ML estimates for possibly hypothetical materials (not simulated directly):

ML-r²SCAN run on I impurity in Ni at T = 900 K finished: Gibbs energy of GB segregation = -1.30 eV
ML-r²SCAN run on Co in hcp Co at 450 K finished: Gibbs energy of GB segregation = -0.10 eV